A fitted model's guesses (not calculations).

amorphous Sc87Si13 oxide
functional: ML-r²SCAN+rVV10
remark: a learned potential made the glass
⟨CN_cation⟩: 5.7

AlHfOxNy glass (Al:Hf = 83:17, O:N = 54:46)
functional: ML-r²SCAN+rVV10
remark: a learned potential made the glass
⟨CN_cation⟩: 4.5

amorphous Hf96Y4 oxide
functional: ML-r²SCAN+rVV10
remark: a learned potential made the glass
⟨CN_cation⟩: 6.5

La0.37Nb0.32Si0.15Ti0.16O1.975 glass
functional: ML-r²SCAN+rVV10
remark: a learned potential made the glass
⟨CN_cation⟩: 6.1

amorphous Zn35In27Sn21Sb17 oxide
functional: ML-r²SCAN+rVV10
remark: a learned potential made the glass
⟨CN_cation⟩: 5.3

Sn0.62In0.2Hf0.18O1.9 glass
functional: ML-r²SCAN+rVV10
remark: a learned potential made the glass
⟨CN_cation⟩: 6.0

Hf0.78Nb0.22O2.11 glass
functional: ML-r²SCAN+rVV10
remark: a learned potential made the glass
⟨CN_cation⟩: 6.3

Zn0.48Si0.23Ga0.22Al0.07O1.375 glass
functional: ML-r²SCAN+rVV10
remark: a learned potential made the glass
⟨CN_cation⟩: 4.2

Hf0.34Ti0.29Sr0.28Ta0.09O1.765 glass
functional: ML-r²SCAN+rVV10
remark: a learned potential made the glass
⟨CN_cation⟩: 6.2

Zr0.7Ti0.18Al0.1Hf0.02O1.95 glass
functional: ML-r²SCAN+rVV10
remark: a learned potential made the glass
⟨CN_cation⟩: 6.2

Ta0.49Si0.42Ge0.09O2.245 glass
functional: ML-r²SCAN+rVV10
remark: a learned potential made the glass
⟨CN_cation⟩: 4.7

Zn0.48In0.4Sn0.12O1.32 glass
functional: ML-r²SCAN+rVV10
remark: a learned potential made the glass
⟨CN_cation⟩: 5.0

SiHfOxNy glass (Si:Hf = 95:5, O:N = 37:63)
functional: ML-r²SCAN+rVV10
remark: a learned potential made the glass
⟨CN_cation⟩: 4.1

LaZrOxNy glass (La:Zr = 58:42, O:N = 75:25)
functional: ML-r²SCAN+rVV10
remark: a learned potential made the glass
⟨CN_cation⟩: 6.1

In0.47Sn0.4Mg0.13O1.635 glass
functional: ML-r²SCAN+rVV10
remark: a learned potential made the glass
⟨CN_cation⟩: 5.7

amorphous Si89Al11 oxynitride with 38% N
functional: ML-r²SCAN+rVV10
remark: a learned potential made the glass
⟨CN_cation⟩: 4.0

Na0.79Si0.21O0.815 glass
functional: ML-r²SCAN+rVV10
remark: a learned potential made the glass
⟨CN_cation⟩: 4.7

Ti0.37Zr0.35Ge0.28O2 glass
functional: ML-r²SCAN+rVV10
remark: a learned potential made the glass
⟨CN_cation⟩: 5.5

Si0.63La0.25Ca0.12O1.755 glass
functional: ML-r²SCAN+rVV10
remark: a learned potential made the glass
⟨CN_cation⟩: 5.0

Bi0.45Zr0.42Ta0.13O1.84 glass
functional: ML-r²SCAN+rVV10
remark: a learned potential made the glass
⟨CN_cation⟩: 5.9

Hf0.88Zr0.09La0.03O1.985 glass
functional: ML-r²SCAN+rVV10
remark: a learned potential made the glass
⟨CN_cation⟩: 6.5

Ta0.6W0.24Ge0.16O2.54 glass
functional: ML-r²SCAN+rVV10
remark: a learned potential made the glass
⟨CN_cation⟩: 5.3

Hf0.4Nb0.31Y0.23Si0.06O2.04 glass
functional: ML-r²SCAN+rVV10
remark: a learned potential made the glass
⟨CN_cation⟩: 6.2

amorphous Al53La40Zr7 oxide
functional: ML-r²SCAN+rVV10
remark: a learned potential made the glass
⟨CN_cation⟩: 5.5

Hf0.82Si0.12Pb0.03Ta0.03O1.985 glass
functional: ML-r²SCAN+rVV10
remark: a learned potential made the glass
⟨CN_cation⟩: 6.1

Ga0.57Zn0.43O1.285 glass
functional: ML-r²SCAN+rVV10
remark: a learned potential made the glass
⟨CN_cation⟩: 4.3

La0.48Al0.31Y0.21O1.5 glass
functional: ML-r²SCAN+rVV10
remark: a learned potential made the glass
⟨CN_cation⟩: 5.8

amorphous Si72Y28 oxynitride with 34% N
functional: ML-r²SCAN+rVV10
remark: a learned potential made the glass
⟨CN_cation⟩: 4.7

amorphous Sn69Si19In12 oxide
functional: ML-r²SCAN+rVV10
remark: a learned potential made the glass
⟨CN_cation⟩: 5.5

Sr0.67Hf0.33O1.33 glass
functional: ML-r²SCAN+rVV10
remark: a learned potential made the glass
⟨CN_cation⟩: 5.9

La0.7Al0.21Hf0.09O1.545 glass
functional: ML-r²SCAN+rVV10
remark: a learned potential made the glass
⟨CN_cation⟩: 6.1

amorphous Ge51Nb29Cu16Al4 oxide
functional: ML-r²SCAN+rVV10
remark: a learned potential made the glass
⟨CN_cation⟩: 4.6